Estimates for ideal, clean interfaces

Task: estimate the estimated r2SCAN+rVV10 result for Pb(111) on Si-ended Mo5Si3(110) (W5Si3 structure) (remark: this method has passed no lab check, and failed one on pairs that react).
Answer: ideal work of separation (W_sep) 1.18 J/m2

Task: estimate the estimated r2SCAN+rVV10 result for cubic Li2S(110) with a fcc Au(111) overlayer (remark: this method failed a lab check: work of separation).
Answer: separation work 0.78 J/m2

Q: What does estimated r2SCAN+rVV10 give for Pm-3n V3Sb(100) on Fd-3m LaRh2(100)?
A: The separation work is 3.87 J/m2.

Q: What does estimated r2SCAN+rVV10 give for Fm-3m Cu(100) on P-3m1 Sm2O2S(01-11) (remark: this method failed a lab check: work of separation)?
A: The separation work is 1.07 J/m2.

Q: What does estimated r2SCAN+rVV10 give for fcc Ni(111) with a hexagonal Tc(0001) overlayer?
A: The separation work is 4.8 J/m2.

Task: estimate the estimated r2SCAN+rVV10 result for trigonal TiSe2(0001) with a cubic PtSn2(110) overlayer.
Answer: separation work 0.53 J/m2

Task: estimate the estimated r2SCAN+rVV10 result for fcc Pt(111) with a tetragonal CoPt(101) overlayer.
Answer: separation work 3.8 J/m2

Q: What does estimated r2SCAN+rVV10 give for cubic ZrO2(111) with a palmierite-type Sr3V2O8(01-12) overlayer?
A: The separation work is 0.93 J/m2.